We used a machine-learned model to estimate what the named method would give for every value below; these are not calculations or measurements. Some random noise has been added.

This section concerns a single Nb interstitial at the plane of contact between TiAl2 and Si(001) (remark: an idealized interface), whose dopant segregation energy in ML-r2SCAN is -2.1 eV.
Modelling Ru at an interstitial site in the interfacial region of V3Si/Si(110) (remark: an idealized interface) with ML-r2SCAN, one finds that the segregation energy is -2.6 eV.
If ML-r2SCAN is used for Sr on SiGe(001) with Bi occupying one Si site at the interface (remark: an idealized interface), the resulting minimum segregation energy (interface minus semiconductor interior, at the most favourable site) is -2.01 eV.
In this work, the association energy (energy released on pairing, with all species neutral) for the Ba_Zr substitutional defect and S occupying one O site on neighbouring sites in zircon, ZrSiO4 at the ML-HSE06 level is 0.9 eV.
The ML-r2SCAN functional places the relaxed work of separation (cost per unit area of detaching the film, with the impurity on the more favourable face) for Co2Si-type Ni2Si(210) covered first with N at a dose of 6.4e14 cm^-2 and then with Cu(111) (remark: not checked against measurements) at 2.2 J/m².
In the case of a vacant site bordered by two B and one N in substitutional positions in Ge (remark: all defects neutral), the total cluster binding energy from ML-HSE06 is about 1.88 eV.
Note that the ML-r2SCAN segregation energy (negative when the best interface site is more stable than a site inside the semiconductor) for the Ru_i defect at the buried interface of YGe (CrB type)-covered Si(110) (remark: an idealized interface) is -3.4 eV.
The short answer is that the ML-HSE06 pair dissociation energy (energy needed to split the neutral pair into isolated neutral defects) for a single Mo interstitial directly beside one H atom in an interstitial position in zinc-blende GaP is 1.4 eV.
Going by ML-r2SCAN, the segregation energy per dopant atom for the Sn_Si substitutional defect at the interface that Si(111) forms with ReSi (remark: an idealized interface) should be -0.35 eV.
Using ML-r2SCAN, we find that the interface segregation energy (lowest-energy interface site minus semiconductor bulk site) for Ge occupying one Si site at the interface that Si(001) forms with amorphous Y0.6B0.4O1.5 (remark: an idealized interface; a learned potential made the glass) is -0.21 eV.
ML-r2SCAN+rVV10 puts the impurity-modified work of separation for W(110) deposited over N at a dose of 2.5e14 cm^-2 on WC-ended W2C(110) (ζ-Fe2N structure) (remark: this method has passed no lab check, and failed one on pairs that react) at 4.54 J/m².
The association energy (energy released on pairing, with all species neutral) for the nearest-neighbour configuration of a single Pt interstitial and substitutional Ag on the Ge site in germanium, according to ML-HSE06, is about 1.3 eV.
What does ML-HSE06 give for the pair binding energy of the P-on-Se substitution paired with S substituting for Se at nearest-neighbour distance in bulk 2H-WSe2 (remark: all defects neutral)? 0.2 eV.
For Nb2O5(110) (B-type pentoxide structure) covered first with Cl impurities at 6.8e14 cm⁻² and then with W(110) (remark: not checked against measurements), ML-r2SCAN gives the impurity-modified work of separation as 0.1 J/m2.
The ML-r2SCAN functional places the relaxed interfacial work of separation for a film of Zr(0001) on bixbyite-type Sc2O3(110) with 2.2 atoms of B per square nanometre at the interface (remark: not checked against measurements) at about 2.0 J/m2.
The neutral complex binding energy that ML-HSE06 assigns to Sb substituting for O in the first coordination shell of the Au_i defect in GeO2 (P3121) is 0.12 eV.
Note that the ML-r2SCAN+rVV10 relaxed separation work (lower of the values for leaving the impurity on the film or on the substrate) for Ru(0001) on rock salt-type SrO(110) with C at 0.11 monolayer coverage trapped beneath the film (remark: this method failed a lab check: a work of adhesion's change between two substrates) is about 1.33 J/m².
